Estimated by a model fitted to DFT

crystal, method, remark, work of separation [J/m²]
InS(010) covered by HfW2(111), ML-estimated r2SCAN+rVV10, this method failed a lab check: work of separation, 3.62